Output of a DFT surrogate for materials that may not exist:

compound  space group  case  method  remark  result
Fe2PoO5  Pmc2_1  (010) face  ML-r²SCAN  -  surface formation energy 0.77 J m⁻²
TlAuF4  P2_1/c  -  ML-r²SCAN  -  predicted band gap 1.47 eV
C9H16N3O2P  P2_1  -  ML-r2SCAN+rVV10  without LO-TO splitting  top zone-centre optical mode 3318 cm^-1
PrAgO2  R-3m  (01-12) surface  an ML model of the study of adsorption in HSE06 (starting from r2SCAN's structures)  -  hybrid-DFT (HSE06) adsorption energy for *H 0.28 eV
Ba4AuSn  C2/c  -  ML-r²SCAN  -  E_form -0.58 eV per atom
TlCrSe2  R-3m  -  ML-r2SCAN+rVV10  -  bulk modulus K 56 GPa
amorphous yttrium tantalum oxide (Ta/(Y+Ta) = 0.47)  -  -  ML-r2SCAN with HSE06's shift  a learned potential made the glass; this method failed a lab check  predicted Tauc bandgap E_g 5.00 eV
H22C9N27F2  R-3  -  ML-r2SCAN+rVV10 and HSE06  -  high-frequency dielectric constant ε_∞ 2.74
Ba2TmTaO6  Fm-3m  tantalum antisite on the thulium site (Ta_{Tm}), under the most favorable growth conditions for the defect  ML-r2SCAN with HSE06 band edges  further charges may be stable  ΔH_f (E_F = E_VBM + E_g/2) -2.51 eV
Fd-3m MgSc2S4(100)/Fm-3m SrO(100) interface  -  -  ML-r2SCAN+rVV10  this method failed a lab check  work of separation per unit area 0.73 J m⁻²
Y2MoO3(SO3)3  P-1  -  ML-r²SCAN  -  high-frequency dielectric constant ε_∞ 3.60
AgInSiTe4  I-4  -  ML-r2SCAN+rVV10  -  m_e* 0.49 m0